Read every value below as a machine-learned estimate of what the stated method would give, not as a calculation or measurement. Some random noise has been added.

The value we adopt for the ML-predicted HSE06 binding energy for neutral defects (positive means attraction) of an Y–Ta defect pair (Y_Ge–Ta_Si) in zinc-blende Si0.5Ge0.5 (alloy in an ordered configuration) is 3.5 eV.
Entry for the Au(111)/TiN(001) boundary decorated with Mn impurities at 1.3e15 cm⁻² (remark: this method has passed no lab check, and failed one on pairs that react): ML-predicted r2SCAN+rVV10 relaxed separation energy per unit area = about 3.6 J m-2.
Estimated incremental interstitial binding energy for the complex formed when one Cr atom in an interstitial position joins the vacancy-dopant cluster Zn3V in diamond-cubic Ge (Fd-3m) (remark: all defects neutral) (ML-predicted HSE06): about 2.0 eV.
The value we adopt for the ML-predicted HSE06 complex binding energy (neutral pair from neutral constituents, positive means attraction) of the complex formed by a substitutional Ni impurity at the W site and O at an interstitial site in tungstenite (tungsten(IV) sulfide) (No. 194) is 0.8 eV.
In the ML-predicted r²SCAN description of O at an interstitial site at the junction of TiSi and Ge(111) (remark: an idealized interface), the best-site segregation energy (interface minus semiconductor interior) is -1.20 eV.
The ML-predicted r²SCAN number for the segregation energy per dopant atom of a substitutional Mg atom sitting between the Ni film and the Si(100) surface (remark: an idealized interface) is -4.1 eV.
ML-predicted HSE06 binding energy (positive if they attract) (between neutral defects) for the Li_{i}–W_{i} pair in diamond cubic silicon (Fd-3m): about 0.6 eV.
The value we adopt for the ML-predicted HSE06 pairing energy (isolated defects minus complex) for neutral pair from neutral constituents of La on C's site next to interstitial B in C (Fd-3m) is 5.2 eV.
The short answer is that the ML-predicted HSE06 E_bind for neutral pair from neutral constituents (energy cost of separating the pair) for the (Sb_Si + Be_Ge) complex in zinc blende GeSi (an ordered alloy) is 1.7 eV.
Turning to Sn on a host lattice site at the interface of Si(110) with an overlayer of TiAl2 (relaxed from COD 1528043) (remark: an idealized interface), the ML-predicted r²SCAN interfacial dopant segregation energy amounts to -0.04 eV.
For the best-site segregation energy (interface minus semiconductor interior) for an interstitial vanadium atom where HfB2 meets Si(100) (remark: an idealized interface), the ML-predicted r²SCAN value is -1.88 eV.
ML-predicted HSE06 | an interstitial Ru atom bound to a cluster of three Sn substituted next to a vacancy in diamond cubic silicon (remark: all defects neutral) | incremental interstitial binding energy | 2.45 eV
